crystal	theory	remark	unrelaxed work of separation [J/m²]
TiZr gate electrode on amorphous Al2O3	ML-DFT-r2SCAN	a learned potential made the glass	3.97
crystalline TaHfC2 gate electrode on amorphous Al2O3, with 7 O/nm² at the interface	ML-DFT-r2SCAN	a learned potential made the glass	1.71
crystalline PtTiN2 on amorphous HfSiO4 with 4.5 O/nm² between them	ML-DFT-r2SCAN	a learned potential made the glass	2.58
crystalline Mo3PtC4 gate electrode on amorphous HfO2	ML-DFT-r2SCAN	a learned potential made the glass	1.60
Nb3Pt gate electrode on amorphous SiO2	ML-DFT-r2SCAN	a learned potential made the glass	1.82
Cd3Al gate electrode on amorphous ZrO2	ML-DFT-r2SCAN	a learned potential made the glass	1.05
crystalline Zr3Mo gate electrode on amorphous Al2O3	ML-DFT-r2SCAN	a learned potential made the glass	3.84
Co3Bi gate electrode on amorphous HfSiO4	ML-DFT-r2SCAN	a learned potential made the glass	0.11
crystalline Mo3VC4 gate electrode on amorphous ZrO2	ML-DFT-r2SCAN	a learned potential made the glass	1.38
Rh3Ta gate electrode on amorphous HfO2	ML-DFT-r2SCAN	a learned potential made the glass	2.14
TaSr gate electrode on amorphous ZrO2	ML-DFT-r2SCAN	a learned potential made the glass	2.89
Ga3Be gate electrode on amorphous HfO2	ML-DFT-r2SCAN	a learned potential made the glass	1.59
crystalline Mo3TaN4 gate electrode on amorphous Al2O3	ML-DFT-r2SCAN	a learned potential made the glass	1.60
Pd3Cr gate electrode on amorphous ZrO2	ML-DFT-r2SCAN	a learned potential made the glass	1.65
Zr3Ir gate electrode on amorphous HfSiO4	ML-DFT-r2SCAN	a learned potential made the glass	2.65
Pb3Mo on amorphous Al2O3	ML-DFT-r2SCAN	a learned potential made the glass	0.28